README: all listed values are machine-learned estimates of what the stated method would give and should not be cited as calculations or measurements. Some random noise has been added.

Surrogate r2SCAN puts the best-site segregation energy for one Pt atom in an interstitial position placed at the ZrSi2-on-SiGe(110) interface (remark: an idealized interface) at -2.76 eV.
For Mo at an interstitial site attached to a single Te4V defect in Si, we find the surrogate HSE06 incremental binding energy (separate cluster and interstitial minus the combined complex, all neutral) to be 0.5 eV.
The binding energy (separated minus paired, all defects neutral) that surrogate HSE06 assigns to the Ni_i defect as a nearest neighbour of an interstitial W atom in Si2N2O (Cmc21) is about 2.17 eV.
According to surrogate r2SCAN, the work of separation after relaxation for a layer of Ba(110) on a substrate of bixbyite-type Sc2O3(110) with a sheet density of 1.1e15 Si atoms per cm² sandwiched between them (remark: not checked against measurements) equals 0.44 J/m².
According to surrogate r2SCAN, the relaxed work of adhesion for Al3Sc(111)/Al-ended 211 MAX-type V2AlC(0001) with F at 1/2 monolayer coverage between film and substrate (remark: not checked against measurements) equals about 0.88 J/m².
Here the segregation energy (energy change on moving the dopant from inside the semiconductor to its most stable interface site) for a substitutional Bi atom sitting between the amorphous Hf0.7Ga0.3O1.85 film and the SiGe3(001) surface (remark: an idealized interface; a learned potential made the glass) is given by surrogate r2SCAN as 0.17 eV.
If surrogate HSE06 is used for the nearest-neighbour configuration of the C_Zr substitutional defect and a single Cl interstitial in ZrO2 (P21/c), the resulting neutral complex binding energy is 0.6 eV.
Our surrogate HSE06 estimate of the defect-pair binding energy for the nearest-neighbour pair of Ta at an interstitial site and the S interstitial in SiGe (remark: all defects neutral) is 0.7 eV.
According to surrogate HSE06, the pair stabilization energy (energy saved by combining two neutral defects into a neutral complex) for one Sb atom in place of a host N atom in the first coordination shell of one Hf atom in an interstitial position in β-Si3N4 equals about -0.27 eV.
With exchange and correlation described by surrogate HSE06, the neutral-pair binding energy for a single Fe interstitial and one Co atom in an interstitial position side by side in bulk 2H-MoS2 is 1.3 eV.
The table lists the surrogate HSE06 pair binding energy for C substituting for Sn next to the Li_Sn substitutional defect in rutile SnO2 (remark: all defects neutral) as about 1.44 eV.
With the surrogate r2SCAN+rVV10 functional, the relaxed interfacial work of separation for a layer of Ru(0001) on a substrate of quartz-type GeO2(0001) with B at 0.38 monolayer coverage sandwiched between them (remark: this method failed a lab check: a work of adhesion's change between two substrates) works out to 2.3 J/m2.
For substitutional Si on the Ge site as a nearest neighbour of one Fe atom in an interstitial position in germanium, surrogate HSE06 gives the neutral-pair binding energy (positive when the pair is more stable than its separate neutral parts) as 0.3 eV.
In the surrogate HSE06 description of N substituting for Ge as a nearest neighbour of B substituting for Ge in germanium (remark: all defects neutral), the defect-pair binding energy is 0.4 eV.
Surrogate HSE06 puts the defect-defect binding energy for P at a site normally held by Ge with one Al atom in an interstitial position as its nearest neighbour in SiGe, ordered as zinc blende (the real alloy is random) (remark: all defects neutral) at 0.70 eV.
